Neural-network predictions for possibly hypothetical materials

* AgAs4O6Br (P6/mmm, hexagonal): ML-r2SCAN+rVV10 estimated band gap 2.9 eV
* ScSr2ZrP4 (P-62m, hexagonal): ML-r2SCAN meta-GGA shear elastic modulus 41 GPa
* Cu2TeMo8 (C2/m): ML-r2SCAN meta-GGA plasma frequency 3.5 eV
* Nb3Ti/HfO2, with 4.5 interfacial O atoms per nm²: ML-r2SCAN meta-GGA (remark: a learned potential made the glass) ideal work of separation with unrelaxed surfaces 3.3 J m-2
* tetragonal Sr2Nb5O9(001)/cubic MgTe(110) interface: ML-r2SCAN+rVV10 (remark: this method failed a lab check) ideal work of separation 0.7 J m-2
* V3GaSi (Pmc2_1, orthorhombic): ML-r2SCAN meta-GGA bulk elastic modulus 151 GPa
* Mg2Mn3V2Mo9C5 (Pmm2, orthorhombic), (103) facet: an ML model of the study of adsorption in HSE06 (starting from r2SCAN's structures) HSE06 adsorption energy of C 1.0 eV
* β-AlxIn1−xGaO3 (x = 0.5)/β-Al1.5In0.25Ga0.25O3 heterostructure on a (010) β-Al1.5In0.5O3 substrate: an ML model of a dielectric-dependent hybrid + SOC (remark: this method failed a lab check) conduction band lineup (β-Al1.5In0.25Ga0.25O3 measured from β-Al0.5In0.5GaO3) 1.1 eV
* a-Al27.3Ti10.6O62.1: ML-r2SCAN+rVV10 (remark: a learned potential made the glass) mass density (ρ) 3.4 g/cm^3
* Mg2ZnN2 (I4/mmm, tetragonal): ML-r2SCAN meta-GGA static dielectric constant ε0 12
* ordered K0.5Na0.5BaAgPt3 (Pmmn, orthorhombic): ML-r2SCAN+rVV10 estimated band gap 0.0 eV
* crystalline MoWC2/Al2O3: ML-r2SCAN meta-GGA (remark: a learned potential made the glass) ideal work of separation with unrelaxed surfaces 1.0 J m-2
* TiSn3O8 (Immm, orthorhombic), O-site Cl: ML-r2SCAN with HSE06 band edges (remark: further charges may be stable) trap level Et − Ev (+/0) 3.2 eV
* ScSbTe3 (R3m, rhombohedral): ML-HSE06 hybrid DFT estimated band gap 1.0 eV
* BaP4O11 (P2_1/c, monoclinic), (001) facet, from the bulk band edges: ML-r2SCAN meta-GGA valence band maximum below the vacuum level 8.5 eV
* Ag2MgSnS4 (I-42m, tetragonal), (110) facet: ML-r2SCAN meta-GGA valence band maximum below the vacuum level 6.1 eV